Calculated results with some random noise added

approximate HSE06 run on β-Si3N4, Al at a Si site next to an extra, interstitial O atom finished: E_C − ε(0/-1) = 4.92 eV
approximate HSE06 run on monoclinic HfO2, Lu_Hf-Sr_Hf complex (remark: the host may rearrange around Lu_Hf–Sr_Hf(-1)) finished: ε(-1/-3) measured down from the conduction band edge = 3.77 eV
approximate HSE06 run on quartz (SiO2) [P3221], vacancy of Si next to interstitial Li (remark: the host may rearrange around v_Si–Li_i(-1)) finished: charge transition level (-1/-2) below the conduction band minimum = 3.68 eV
approximate HSE06 run on hafnon, HfSiO4, nearest-neighbour configuration of substitutional Ti on the Hf site and the Al_Si substitutional defect finished: E_C − ε(0/-1) = 6.36 eV